orthorhombic BaCsTe4V (#36) | ML-r²SCAN and r²SCAN+rVV10 | high-frequency dielectric constant: 7.13